Estimates, from a fitted model

For each compound: ML-estimated refractive index n; ML-estimated atomic volume [Å³]; ML-estimated room-temperature thermal conductivity [W/(m K)]; ML-estimated linear thermal expansivity [10⁻⁶/K]
Ca$_3$Tb$_2$Si$_3$O$_{12}$: 1.8, 12.69, 3.35, 7.7
CaGd$_3$Ti$_2$Ga$_5$O$_{17}$: 2.1, 11.49, 1.83, 8
RbFeCdF6: 1.5, 15.82, 1.91, 16
Nb$_2$SiO$_7$: 2.1, 13.02, 2.99, 4.3
Sr$_2$MgSb$_2$: 3.2, 33.3, 1.15, 15
Y$_2$RuCoO$_6$: 2.4, 11.42, 3.07, 9
Mg$_{1.73}$Ga$_{1.27}$O$_4$: 1.8, 10.43, 10.4, 8
Pb$_{0.552}$Cd$_{0.273}$Sr$_{0.14}$Ba$_{0.035}$F$_2$: 1.7, 15.79, 0.68, 22
Na2BH4BrO4: 1.5, 11.20, 1.57, 25
EuO$_{0.8}$Te$_{0.2}$: 2.4, 20.9, 1.98, 15
ZnH$_4$NF$_3$: 1.5, 8.72, 1.86, 23
MnGe$_2$Te$_6$: 3.7, 28.7, 1.21, 15
Ba(TaO3)2: 2.1, 13.71, 2.54, 7.1
HBrO$_3$ [R3m]: 1.8, 12.96, 1.45, 48
SrCo$_2$MnO$_6$: 2.4, 11.72, 4.09, 9
Pb$_{0.8}$Cd$_{0.2}$F$_2$ [Fm$\bar{3}$m]: 1.7, 16.25, 0.82, 24